glassy Ge-Se-Si-S (30 at.% Se, 27 at.% Si and 11 at.% S, balance Ge) by ML-r2SCAN+D3 (remark: a learned potential made the glass) -> formation energy -0.14 eV atom⁻¹
amorphous Al44Se39Ta17 oxynitride with 30% N by ML-DFT-r2SCAN (remark: a learned potential made the glass) -> formation energy -2.05 eV atom⁻¹
glassy Si-Al-Y-O (cation ratio Si:Al:Y = 84:10:6) by ML-DFT-r2SCAN (remark: a learned potential made the glass) -> formation energy -2.97 eV atom⁻¹
glassy Ta-La-Ti-O (cation ratio Ta:La:Ti = 76:14:10) by ML-DFT-r2SCAN (remark: a learned potential made the glass) -> formation energy -2.96 eV atom⁻¹
amorphous Sb77Al23 oxide by ML-DFT-r2SCAN (remark: a learned potential made the glass) -> formation energy -2.05 eV atom⁻¹
amorphous Si27Te17Se56 by ML-r2SCAN+D3 (remark: a learned potential made the glass) -> formation energy -0.27 eV atom⁻¹
glassy Se-Si (24 at.% Si, balance Se) by ML-r2SCAN+D3 (remark: a learned potential made the glass) -> formation energy -0.27 eV atom⁻¹
glassy Si24.7Mg18.6O34N22.7 by ML-DFT-r2SCAN (remark: a learned potential made the glass) -> formation energy -2.14 eV atom⁻¹